Neural-network predictions.

[ML-HSE06 on a learned potential's paths] trigonal SSeZr [P-3m1, No. 164], diffusion of interstitial S, path: the easiest: migration energy barrier = 0.85 eV
[ML-r2SCAN on a learned potential's paths] bcc Sb, Sb vacancy hopping, path: the easiest: migration energy barrier = 0.36 eV
[ML-HSE06 on a learned potential's paths] monoclinic C18H16N6 [P2_1/c, No. 14], C vacancy hopping, ion charge: 3, path: the easiest: migration energy barrier = 0.99 eV
[ML-r2SCAN on a learned potential's paths] NaBa3NbO6 [R-3c], O migration by the vacancy mechanism, charge: -2, path: the easiest: migration energy barrier = 0.71 eV
[ML-r2SCAN on a learned potential's paths] rhombohedral ordered Cd0.25Mg0.75S [R3m, No. 160], diffusion of interstitial Cd, ion charge: 2, path: the easiest: migration energy barrier = 0.61 eV
[ML-HSE06 on a learned potential's paths] orthorhombic ordered Al1.5Ga0.5O3 [Cmc2_1, No. 36], O vacancy hopping, ion charge: -2, path: the easiest: migration energy barrier = 1.24 eV
[ML-HSE06 on a learned potential's paths] rhombohedral AsISr2 [R-3m, No. 166], I vacancy hopping, ion charge: -1, path: the easiest: migration energy barrier = 1.24 eV
[ML-r2SCAN+U on a learned potential's paths] tetragonal manganese thallium chromium oxide Mn9Tl4Cr3O20 [I4/mmm, No. 139], Tl vacancy hopping, ion charge: 3, path: the easiest: migration energy barrier = 1.09 eV
[ML-r2SCAN on a learned potential's paths] cubic cesium mercury fluoride CsHgF3 [Pm-3m, No. 221], Cs vacancy hopping, ion charge: 1, path: the easiest: migration energy barrier = 1.27 eV
[ML-HSE06 on a learned potential's paths] hexagonal barium magnesium oxide Ba3MgO4 [P-6m2, No. 187], O vacancy hopping, ion charge: -2, path: the easiest: migration energy barrier = 0.55 eV
[ML-r2SCAN on a learned potential's paths] BaW4Al2B4 [I-42m], Ba migration by the interstitial mechanism, path: the easiest: migration energy barrier = 1.02 eV
[ML-r2SCAN on a learned potential's paths] orthorhombic calcium aluminum oxide CaAl2O4 [Pnma, No. 62], O vacancy hopping, ion charge: -2, path: the easiest: migration energy barrier = 0.95 eV